Machine-learning estimates for materials that may not exist (not first-principles results)

CdLaMgTaO6 in P212121
functional: ML-r2SCANh
estimated band gap: 5.25 eV

Ag5S3 in P1
functional: ML-r2SCAN+rVV10
estimated band gap: 0.00 eV

V3S4 in P63/m
functional: ML-r2SCAN+rVV10
estimated band gap: 0.05 eV

GdNpTe4 in Imm2
functional: ML-DFT-r2SCAN
estimated band gap: 0.00 eV

TmCrTeO6 in P42nm
functional: ML-r2SCAN+U
remark: 4f levels left out
estimated band gap: 2.69 eV

Y2Cu6Ga in P-3m1
functional: ML-DFT-r2SCAN
estimated band gap: 0.00 eV

Cs3Zn8AgPt in P1
functional: ML-DFT-r2SCAN
estimated band gap: 0.00 eV

KH10C7NO4 in P1
functional: ML-r2SCAN+rVV10
estimated band gap: 3.80 eV

SrIr3 in Pmmn
functional: ML-DFT-r2SCAN
estimated band gap: 0.00 eV

Ca3PtGa3 in C2/m
functional: ML-DFT-r2SCAN
estimated band gap: 0.00 eV

CaSc2Nb7Ir in P-31m
functional: ML-DFT-r2SCAN
estimated band gap: 0.00 eV

Mg2W4PdGe in P4/mmm
functional: ML-DFT-r2SCAN
estimated band gap: 0.00 eV

La3U3Ni8Pt6Rh3 in P-4m2
functional: ML-DFT-r2SCAN
estimated band gap: 0.00 eV

Ba3In2CuSbPd9 in P3m1
functional: ML-DFT-r2SCAN
estimated band gap: 0.00 eV

TlNdTe2 in R-3m
functional: ML-r2SCAN+rVV10
remark: 4f levels left out
estimated band gap: 0.81 eV

NaAcMo2O8 in I-4
functional: ML-DFT-r2SCAN
estimated band gap: 4.03 eV

ErOF in P4/nmm
functional: ML-DFT-r2SCAN
remark: 4f levels left out
estimated band gap: 5.69 eV

C13H13NO3 in P-1
functional: ML-r2SCAN+rVV10
estimated band gap: 2.71 eV

Mo2OsNi2N in P3m1
functional: ML-DFT-r2SCAN
estimated band gap: 0.00 eV

ZnCd2Ag4Pb5Se12 in Cmc21
functional: ML-DFT-r2SCAN
estimated band gap: 0.00 eV

ThNiIn in P-62m
functional: ML-DFT-r2SCAN
estimated band gap: 0.00 eV

La2CuGeN in P21/m
functional: ML-DFT-r2SCAN
estimated band gap: 0.00 eV

MgAsS2O2 in C2
functional: ML-r2SCAN+D4
estimated band gap: 2.13 eV

MgZn2N2 in P-4m2
functional: ML-DFT-r2SCAN
estimated band gap: 0.43 eV